Rough figures, taken from calculations and perturbed at random

Within approximate HSE06, interstitial H next to interstitial H in α-Al2O3 in R-3c is found to have an E_bind for H(i)^• + H(i)^• -> (H(i)–H(i))^•• (energy released on pairing) of 0.55 eV.
Within approximate HSE06, the La-Ti pair (LaZr–TiHf) in ordered Hf0.5Zr0.5O2 in Pc (atomically ordered alloy) is found to have an E_bind for Fermi level in the middle of the gap (energy released on pairing) of 0.52 eV.
The F-vacancy pair (FO–VHf) in monoclinic hafnium(IV) oxide in P2_1/c was studied in approximate HSE06 (remark: v_Hf(-4) may not be converged), where its E_bind for Fermi level in the middle of the gap (energy released on pairing) equals 2.04 eV.
Within approximate HSE06, the In-vacancy pair (InGa–VN) in wurtzite gallium mononitride in P6_3mc is found to have an E_bind for In(Ga)^× + Vac(N)^• -> (In(Ga)–Vac(N))^• (energy released on pairing) of 0.26 eV.
Within approximate HSE06, the Ti-vacancy pair (TiHf–VSi) in HfSiO4 (hafnium(IV) silicate) in I4_1/amd (remark: the host may rearrange around Ti_Hf–v_Si(-5); Ti_Hf–v_Si(-5) may not be converged; Ti_Hf–v_Si can rearrange into a lower defect; v_Si(-4) may not be converged; v_Si can rearrange into a lower defect) is found to have an E_bind for Fermi level at the conduction band minimum (energy released on pairing) of -1.9 eV.
Within approximate HSE06, the Mg-Mg pair (MgSi–MgSi) in quartz (silicon(IV) oxide) in P3_221 (remark: Mg_Si–Mg_Si(-4) may not be converged; Mg_Si–Mg_Si can rearrange into a lower defect) is found to have an E_bind for Mg(Si)′′ + Mg(Si)′′ -> (Mg(Si)–Mg(Si))′′′′ (energy released on pairing) of -2.95 eV.
The Cl-N pair (ClC–NC) in 4H-carborundum in P6_3mc was studied in approximate HSE06, where its E_bind for Fermi level in the middle of the gap (energy released on pairing) equals -0.96 eV.
Within approximate HSE06, the S-Zr pair (SO–ZrGa) in monoclinic gallium sesquioxide (remark: S_O–Zr_Ga(+5) may not be converged; the host may rearrange around S_O–Zr_Ga(+5); S_O(+4) may not be converged; the host may rearrange around S_O(+4)) is found to have an E_bind for Fermi level at the host's own trapped hole's level (energy released on pairing) of -1.96 eV.
The B-Co pair (B(Si)–Co(i)) in diamond cubic elemental silicon in Fd-3m was studied in approximate HSE06, where its E_bind for Fermi level at the valence band maximum (energy released on pairing) equals 0.49 eV.
Within approximate HSE06, the Ca-F pair (CaLa–FO) in rhombohedral lanthanum aluminium oxide in R-3c is found to have an E_bind for Ca(La)^× + F(O)^• -> (Ca(La)–F(O))^• (energy released on pairing) of 0.3 eV.
The O-O pair (O(i)–O(i)) in A-type lanthanum sesquioxide was studied in approximate HSE06, where its E_bind for O(i)′′ + O(i)^× -> (O(i)–O(i))′′ (energy released on pairing) equals 0.02 eV.
Within approximate HSE06, the F-F pair (FO–FO) in rutile (titanium(IV) oxide) (remark: sensitive to the host's soft mode) is found to have an E_bind for F(O)^• + F(O)^• -> (F(O)–F(O))^•• (energy released on pairing) of 0.37 eV.